TiN on Ge(111) was studied in ML-DFT (r2SCAN), where its γ_int equals 1.80 J/m2.
Sr2YAsO6 [R-3] was studied in ML-DFT (r2SCAN), where its effective mass of a hole (m*h) equals 2.68 m0.
a-Al0.8Sc0.2O1.5 on a SiGe3 substrate was studied in ML-r2SCAN with hybrid band edges (remark: a learned potential made the glass; this method failed a lab check), where its electron injection barrier equals 2.56 eV.
A neutral Sb vacancy in YPtSbO6 [P312] (Sb-rich) was studied in ML-DFT (r2SCAN), where its defect formation energy equals 9.86 eV.